# Values estimated by a neural network for possibly hypothetical materials

ML-r2SCAN run on Ga2S4Zn [P-3m1, #164], Va_Ga^0, Ga-rich finished: defect formation energy = 2.64 eV